Surrogate-model predictions

ML-r²SCAN+rVV10 gives an orthorhombic SrCaGe (100)/orthorhombic RuGa2 (010) junction a work of separation (WoS) of 1.7 J m⁻².
ML-r²SCAN+rVV10 predicts that a L12 VRh3 (110)/cubic MnSe (100) junction (remark: this method failed a lab check: work of separation) has a work of separation (WoS) of 2.49 J m⁻².
ML-r²SCAN+rVV10 gives a monoclinic CuAl (001)/CrB-type NiB (010) junction a work of separation (WoS) of 3.65 J m⁻².
ML-r²SCAN+rVV10 predicts that a tetragonal Zr2Si (101)/trigonal TiSe2 (0001) junction has a work of separation (WoS) of 1.68 J m⁻².